Estimates for ideal, clean interfaces

## cubic Si(111)/orthorhombic AlTaO4(010) stack
estimated r2SCAN+rVV10 results
ideal work of separation (W_sep): 1.33 J/m²

## P4/mmm TiAl(110) on F-43m GaAs(100)
estimated r2SCAN+rVV10 results
remark: this method failed a lab check: work of separation
ideal work of separation (W_sep): 2.43 J/m²

## antifluorite Ir2P(100)/orthorhombic InSbS3(001) stack
estimated r2SCAN+rVV10 results
remark: this method failed a lab check: work of separation
ideal work of separation (W_sep): 2.29 J/m²

## fcc Pb(110)/tetragonal SrCu2O2(100) stack
estimated r2SCAN+rVV10 results
remark: this method failed a lab check: work of separation
ideal work of separation (W_sep): 0.86 J/m²

## tetragonal Mo5Si3(100)/thortveitite-type In2Si2O7(010) stack
estimated r2SCAN+rVV10 results
remark: this method failed a lab check: work of separation
ideal work of separation (W_sep): 2.78 J/m²

## P-62m Pd2Si(0001) on Fm-3m Pb(111)
estimated r2SCAN+rVV10 results
ideal work of separation (W_sep): 1.94 J/m²

## cubic CoSi2(110)/half-Heusler ThNiSn(110) stack
estimated r2SCAN+rVV10 results
remark: this method failed a lab check: work of separation
ideal work of separation (W_sep): 2.82 J/m²

## C2/m Nb2Se(001) on P-3m1 TiS2(0001)
estimated r2SCAN+rVV10 results
remark: this method failed a lab check: work of separation
ideal work of separation (W_sep): 0.91 J/m²

## Fm-3m SrF2(111) on Cmcm CaSO4(100)
estimated r2SCAN+rVV10 results
ideal work of separation (W_sep): 0.47 J/m²

## CsCl-type LiTl(100)/cubic CdSe(110) stack
estimated r2SCAN+rVV10 results
remark: this method failed a lab check: work of separation
ideal work of separation (W_sep): 0.94 J/m²

## rhombohedral Bi4Se3(0001)/bcc Cs(110) stack
estimated r2SCAN+rVV10 results
ideal work of separation (W_sep): 0.79 J/m²

## I4/mcm W5Si3(101) on P63/mmc Ru(10-11)
estimated r2SCAN+rVV10 results
ideal work of separation (W_sep): 5.41 J/m²

## tetragonal NbP(101)/orthorhombic Ti3B4(001) stack
estimated r2SCAN+rVV10 results
ideal work of separation (W_sep): 3.82 J/m²

## Pm-3m TiTc(111) on Fm-3m Co(111)
estimated r2SCAN+rVV10 results
ideal work of separation (W_sep): 4.2 J/m²

## tetragonal NiSi3P4(100)/antiperovskite Sr3BiN(110) stack
estimated r2SCAN+rVV10 results
ideal work of separation (W_sep): 0.86 J/m²

## fcc Pd(100)/orthorhombic NbB(010) stack
estimated r2SCAN+rVV10 results
ideal work of separation (W_sep): 4.99 J/m²

## hexagonal NbAu2(11-20)/cubic BaTe(100) stack
estimated r2SCAN+rVV10 results
remark: this method failed a lab check: work of separation
ideal work of separation (W_sep): 1.15 J/m²

## trigonal TiSe2(0001)/cubic LiCl(100) stack
estimated r2SCAN+rVV10 results
remark: this method failed a lab check: work of separation
ideal work of separation (W_sep): 0.22 J/m²

## fcc Cu(100)/hexagonal MnAs(10-10) stack
estimated r2SCAN+rVV10 results
ideal work of separation (W_sep): 1.98 J/m²

## cubic BaO(100)/cubic ScPdSb(100) stack
estimated r2SCAN+rVV10 results
ideal work of separation (W_sep): 0.92 J/m²

## orthorhombic Ru5Si3(010)/hexagonal Ti2InN(0001) stack
estimated r2SCAN+rVV10 results
ideal work of separation (W_sep): 5.17 J/m²

## P63/mmc Dy(0001) on Fm-3m HfO2(111)
estimated r2SCAN+rVV10 results
remark: this method failed a lab check: work of separation
ideal work of separation (W_sep): 2.1 J/m²

## Fm-3m ZrB12(110) on Pnma TiSi(110)
estimated r2SCAN+rVV10 results
ideal work of separation (W_sep): 3.63 J/m²

## δ-Ni2Si(100)/tetragonal SrO2(001) stack
estimated r2SCAN+rVV10 results
remark: this method failed a lab check: work of separation
ideal work of separation (W_sep): 2.68 J/m²

## TaN(10-11) [P-6m2]/cubic ScPt3(111) stack
estimated r2SCAN+rVV10 results
ideal work of separation (W_sep): 4.62 J/m²

## cubic Co2MnSi(111)/cubic AuZn(111) stack
estimated r2SCAN+rVV10 results
ideal work of separation (W_sep): 3.2 J/m²

## Al3Sc(111) on CaO(110) (rock salt structure)
estimated r2SCAN+rVV10 results
remark: this method failed a lab check: a work of adhesion's change between two substrates
separation work: 1.88 J/m²

## hexagonal Dy(10-10)/rhombohedral RbLuS2(10-14) stack
estimated r2SCAN+rVV10 results
remark: this method failed a lab check: work of separation
ideal work of separation (W_sep): 0.97 J/m²

## pyrite-type RuTe2(100)/tetragonal AgLaOS(001) stack
estimated r2SCAN+rVV10 results
ideal work of separation (W_sep): 0.96 J/m²

## cubic LaRh2(110)/cubic antiperovskite K3AuO(110) stack
estimated r2SCAN+rVV10 results
remark: this method failed a lab check: work of separation
ideal work of separation (W_sep): 1.67 J/m²

## hexagonal Re(0001)/tetragonal TaP(001) stack
estimated r2SCAN+rVV10 results
ideal work of separation (W_sep): 5.38 J/m²

## cubic Cs2TeCl6(110)/B1 KI(110) stack
estimated r2SCAN+rVV10 results
ideal work of separation (W_sep): 0.28 J/m²